Surrogate-model predictions

{"compound": "ThRh3 (110) (Pm-3m)/Cr5B3 (101) (I4/mcm) junction", "method": "estimated r2SCAN+rVV10", "separation work [J/m2]": 5.25}
{"compound": "rhodium (001) in contact with antimony trioxide (100)", "method": "estimated r2SCAN+rVV10", "remark": "this method failed a lab check: a work of adhesion's change between two substrates", "ideal work of separation (W_sep) [J/m2]": 1.05}